Estimates, from a fitted model

For each compound: ML-estimated thermal conductivity [W/(m K)]; ML-estimated characteristic Debye temperature [K]; ML-estimated enthalpy of formation [eV/atom]
TaNiTe2 = 2.69 170 -0.42
TlSbZr1.84Hf0.2 = 7.0 240 -0.66
strontium bromate (Sr(BrO3)2) (Pa-3, #205) = 1.68 260 -0.81
BCoP2 = 26.7 670 -0.47
VRuBi = 7.4 240 -0.07
P4Ru2I2O9 = 4.58 260 -1.70
Cu0.44K0.11Ag0.4InTe2 = 1.08 170 -0.36
Ca4ErB3S10 = 1.38 330 -1.59
ZrCuPd = 22.4 290 -0.49
RhTiTe3 = 2.17 190 -0.63
CoPSe3 = 5.2 200 -0.31
ScH0.9O1.1 = 7.6 660 -2.60
Tl2V3O4 = 3.53 280 -1.81
Ge3TeAu4O15 = 5.5 240 -0.95
In0.99Ga0.01Cu0.68Ag0.3Te2 = 1.69 180 -0.31
Ca0.9979Sr0.0101Mg0.984Fe0.005Mn0.003C2O6 = 5.5 580 -2.39
BaFPbLaS3 = 0.93 230 -2.26
BeSi0.5Ge0.5Sb2 (I-42d, #122) = 17.4 320 -0.01
SiTe3Fe = 1.88 190 -0.23
CoV3Se6 = 2.35 260 -0.78
CuNiTe4 (P2/m, #10) = 12.1 210 -0.18
Br2Zr = 4.42 220 -1.54
Mg8Sn3Si = 3.84 390 -0.26
Ba3Zr2Te7 = 0.52 180 -1.52
SrPbInS3F = 0.87 240 -1.60
Nd0.02Yb0.98VO4 = 4.18 420 -3.14
Cr2SbTe4 = 1.31 190 -0.30
Sr4Sm3GdO10 = 1.24 380 -3.47
Mg0.97Cd0.03In2Se2S2 = 2.64 220 -0.97
Ho3In5S12 = 1.43 270 -1.32
Zr2Mn3GeAs3 = 3.86 360 -0.72
Cu3Ge2O7 = 6.6 430 -1.37